All values below are estimates from a machine-learned model of what the named method would give, not calculations or measurements. Some random noise has been added.

For the association energy (neutral pair from neutral constituents, positive if bound) of the Li-Br pair (Li$_{\mathrm{i}}$–Br$_{\mathrm{Si}}$) in zincblende SiGe (No. 216, alloy in an ordered configuration), ML-predicted HSE yields 0.57 eV.
Using ML-predicted HSE, we find that the neutral-interstitial binding energy for a cluster of four S substituted next to a vacancy in diamond-cubic Ge (Fd$\bar{3}$m) after capturing interstitial F is 1.43 eV.
The ML-predicted HSE prediction for the binding energy Eb (> 0 is attractive) for neutral defects of a nearest-neighbor Au(i)–O(i) pair in Si-I is 0.6 eV.
According to ML-predicted HSE, the binding energy (positive if they attract) (between neutral defects) for F on Si's site next to interstitial Ru in zinc-blende SiGe (F-43m, an ordered alloy) equals 2.7 eV.
Density functional theory with ML-predicted HSE puts the incremental interstitial binding energy for one Mn atom in an interstitial position bound to the vacancy-dopant cluster C2V in Ge (remark: all defects neutral) at about 4.5 eV.
The ML-predicted HSE number for the stepwise interstitial binding energy of the complex formed when one Zr atom in an interstitial position joins a monovacancy with four Ge substituted in its first shell in Si (remark: all defects neutral) is about 3.13 eV.
The E_bind (positive if bound) for neutral pair from neutral constituents for Sn on Ge's site next to interstitial Na in diamond-cubic Ge (Fd-3m), according to ML-predicted HSE, is 0.2 eV.
Checked the ML-predicted HSE binding energy (positive if bound) for neutral defects for Pt_i-W_Si in diamond cubic Si and got 1.6 eV.
What does ML-predicted HSE give for the capture energy (drop in energy on adding one neutral interstitial to the neutral cluster) of the Mn_i defect attached to a vacancy with four Bi on neighbouring lattice sites in Si? 0.8 eV.
The ML-predicted HSE pairing energy for neutral defects (energy cost of separating the pair) for the bromine–bromine complex (Br_Si–Br_Si) in Si is 2.44 eV.
